{"formula": "monoclinic Pu2Pb2O7", "sg": "Cm", "xc": "ML-HSE06", "clamped-ion polarisability [Å³ per formula unit]": 25.4}
{"formula": "monoclinic Hg2Al2TeSe3", "sg": "C2", "xc": "ML-r2SCAN", "clamped-ion polarisability [Å³ per formula unit]": 36.5}
{"formula": "monoclinic SrCoP4O12", "sg": "C2/c", "xc": "ML-r²SCAN+U and HSE06", "clamped-ion polarisability [Å³ per formula unit]": 18.7}
{"formula": "orthorhombic LaInCo3S2O13", "sg": "Pbam", "xc": "ML-HSE06", "clamped-ion polarisability [Å³ per formula unit]": 25.2}
{"formula": "Rb5V6CdBrO17", "sg": "R3c", "xc": "ML-r2SCAN", "clamped-ion polarisability [Å³ per formula unit]": 50.2}
{"formula": "tetragonal GdY2O4Br", "sg": "P4/mmm", "xc": "ML-HSE06", "clamped-ion polarisability [Å³ per formula unit]": 15.8}
{"formula": "YCoO3", "sg": "C2/c", "xc": "ML-r2SCAN", "clamped-ion polarisability [Å³ per formula unit]": 8.1}
{"formula": "monoclinic MgGe(CrO4)3", "sg": "Pc", "xc": "ML-HSE06", "clamped-ion polarisability [Å³ per formula unit]": 24.4}
{"formula": "triclinic HfH2TeO6", "sg": "P1", "xc": "ML-HSE06", "clamped-ion polarisability [Å³ per formula unit]": 11.3}
{"formula": "monoclinic Gd12Ta3AsO28", "sg": "C2/m", "xc": "ML-r2SCAN", "clamped-ion polarisability [Å³ per formula unit]": 65.1}
{"formula": "triclinic Cs3Na9(BO3)4", "sg": "P1", "xc": "ML-r2SCAN", "clamped-ion polarisability [Å³ per formula unit]": 31.1}
{"formula": "hexagonal Rb3CaCd2C3O9F3", "sg": "P-6c2", "xc": "ML-r2SCAN", "clamped-ion polarisability [Å³ per formula unit]": 24.0}
{"formula": "monoclinic Ge2Se3O", "sg": "Cm", "xc": "ML-r²SCAN and r²SCAN+rVV10", "clamped-ion polarisability [Å³ per formula unit]": 21.4}
{"formula": "monoclinic InKHfF6", "sg": "C2", "xc": "ML-HSE06", "clamped-ion polarisability [Å³ per formula unit]": 12.6}
{"formula": "Zr2ON2", "sg": "C2/m", "xc": "ML-HSE06", "clamped-ion polarisability [Å³ per formula unit]": 10.4}
{"formula": "rhombohedral Ca2YbTe3", "sg": "R-3", "xc": "ML-HSE06", "clamped-ion polarisability [Å³ per formula unit]": 28.5}
{"formula": "triclinic Pb2(HF2)(AgF6)F2", "sg": "P-1", "xc": "ML-r²SCAN and r²SCAN+rVV10", "clamped-ion polarisability [Å³ per formula unit]": 19.2}
{"formula": "trigonal BaGaGeH", "sg": "P3m1", "xc": "ML-r2SCAN", "clamped-ion polarisability [Å³ per formula unit]": 17.6}
{"formula": "orthorhombic TeMoO6", "sg": "Amm2", "xc": "ML-r2SCAN", "clamped-ion polarisability [Å³ per formula unit]": 13.6}
{"formula": "rhombohedral Cu6TiGeTa6O22", "sg": "R-3", "xc": "ML-r²SCAN+U and PBEsol+U", "clamped-ion polarisability [Å³ per formula unit]": 55.2}
{"formula": "tetragonal Sr2Mg2As2O", "sg": "I4/mmm", "xc": "ML-HSE06", "clamped-ion polarisability [Å³ per formula unit]": 23.0}
{"formula": "tetragonal SmTiO4", "sg": "I4122", "xc": "ML-HSE06", "clamped-ion polarisability [Å³ per formula unit]": 10.0}
{"formula": "monoclinic CsNpNb4In3O15", "sg": "C2/c", "xc": "ML-r2SCAN", "clamped-ion polarisability [Å³ per formula unit]": 48.9}
{"formula": "trigonal BaBe2FeH8", "sg": "P-3m1", "xc": "ML-HSE06", "clamped-ion polarisability [Å³ per formula unit]": 13.2}